Crystal, Symmetry, System, Method, Remark, Result
amorphous Hf95Al5 oxynitride with 27% N, -, -, ML-r2SCAN+rVV10, a learned potential made the glass, Young's modulus E 163 GPa
TiAsI4, P2_1/c, -, ML-r2SCAN+U, -, effective hole mass 4.2 mₑ
SrH(OH), P2_1/m, "(10-1) facet, from the bulk band edges", ML-HSE06, -, ionization potential (IP) 5.52 eV
N2SO, R3m, -, ML-HSEsol, -, ε_inf 2.75
(100)-oriented Lu3CoBi surface, P4/mbm, -, ML-r2SCAN+rVV10, -, vacuum work function 3.23 eV
"melt-quenched amorphous cobalt-hafnium-scandium (44 at.% Co, 43 at.% Hf and 13 at.% Sc)", -, -, ML-r2SCAN, a learned potential made the glass, energy of formation from the elements -0.14 eV/atom
Sc2VO3(BiO4), Cm, -, ML-r2SCAN and HSE06, -, static ε_r 20.0
CuAu(101) on TiO2-ended BaTiO3(001) (cubic perovskite structure), -, -, ML-r2SCAN+rVV10 with HSE06 band edges, -, E_c − E_F at the interface 0.13 eV
RaSbO2At, Cmcm, -, ML-HSE06, -, predicted VBM–CBM gap 3.30 eV
"NaTaO3/NaNb0.5Ta0.5O3 heterojunction, pseudomorphic on NaTa0.5Nb0.5O3(001)", -, -, an ML model of a dielectric-dependent hybrid + SOC, this method failed a lab check, conduction-band offset (NaTa0.5Nb0.5O3 minus NaTaO3) -0.42 eV
amorphous Ta50Al27Ga18Hf5 oxide, -, -, ML-r2SCAN+rVV10, a learned potential made the glass, mass density 6.43 g/cm3
Cr4N3H3, P-3m1, -, ML-r2SCAN, -, G 114 GPa
NdAlTeO6, P-1, -, ML-r2SCAN+rVV10, -, compression modulus 155 GPa
Ag, Fm-3m, dilute limit of Al doping, ML-r2SCAN, -, heat of solution with respect to the pure elemental solute -0.16 eV
"interface between crystalline Hf3ScN4 and a-HfO2, interfacial oxygen 2 nm⁻²", -, -, ML-r2SCAN, a learned potential made the glass, work of separation with slabs frozen at the interface geometry 4.33 J m-2
Mg4Ni15Pt6, I4/mmm, (110) surface, ML-r2SCAN, -, energy of oxygen adsorption with the regularized-restored SCAN (r²SCAN) functional -0.67 eV
Zn (0001)/MnP-type NiGe (111), -, -, ML-r2SCAN+rVV10, this method failed a lab check, reversible work per unit area to separate the interface into two free surfaces 1.65 J m-2
AgInHfS3, Cmcm, "S monovacancy (V_S), defect formation energy minimized over growth conditions", ML-r2SCAN with HSE06 band edges, further charges may be stable, formation energy (E_F = E_g/2) 1.64 eV
"glassy arsenic-antimony-selenium-sulfur (47 at.% As, 8 at.% Sb, 33 at.% Se and 12 at.% S)", -, -, ML-r2SCAN+D3, a learned potential made the glass, predicted gap without tail states 1.58 eV
CuRh, P6/mmm, "Rh–Cu antisite pair, charge: 0", ML-r2SCAN, -, antisite pair formation energy (nearby sites) 0.27 eV
PaOs3, Pm-3m, -, ML-r2SCAN+rVV10, -, compression modulus 298 GPa
film of wurtz-stannite AgCd2GaS4 (100) on orthorhombic CuSbS2 (001), -, -, ML-r2SCAN+rVV10 with HSE06 band edges, -, valence-band offset (AgCd2GaS4 minus CuSbS2) -0.70 eV
glassy Ti21.3In17.5O45.9N15.3, -, -, ML-r2SCAN+rVV10, a learned potential made the glass, mass density 5.40 g/cm3
(110)-oriented MgNiS2 surface, I-42d, from the bulk band edges, ML-r2SCAN, -, ionization potential (IP) 5.73 eV